compound, space group, method, "E_onset (direct absorption, α = 1/μm) [eV]"
C6H18F3ScO3S3, P-1, ML-r2SCAN+rVV10 shifted to the HSE06 gap, 5.9
Lu2TaO5F, Pca21, ML-r2SCAN shifted to the HSE06 gap, 5.9